Crystal  Symmetry  System  Functional  Remark  Result
rhombohedral K3Sc3ZrS8  R-3m, rhombohedral  S vacancy, at the chemical potential limit most favorable to the defect  ML-r2SCAN+rVV10 with HSE06 band edges  further charges may be stable  energy of defect formation with the Fermi level at the gap centre 0.36 eV
hexagonal Zn4W4Mo3N14  P-6m2, hexagonal  -  ML-r²SCAN  -  shear modulus G 137 GPa
tetragonal BePdSe2  P-4m2, tetragonal  -  ML-HSE  -  high-frequency dielectric constant 8.3
tetragonal NbAu3  I4/mmm, tetragonal  -  ML-r²SCAN  -  mean linear CTE at room temperature 12.7 10⁻⁶/K
cubic Zr3Si3C  Fd-3m, cubic  Si/Zr site exchange, charge: 0  ML-r²SCAN  -  energy cost of swapping two nearby atoms 3.99 eV
gamma-GdH3(10-10) slab  -  -  ML-r²SCAN  -  E_surf 1.09 J/m²
Sc9PSe4S5  Cm  -  ML-r²SCAN  -  r2SCAN plasma frequency 3.72 eV
crystalline HfTi in contact with SiO2  -  -  ML-r²SCAN  a learned potential made the glass; this method failed a lab check  effective work function 3.63 eV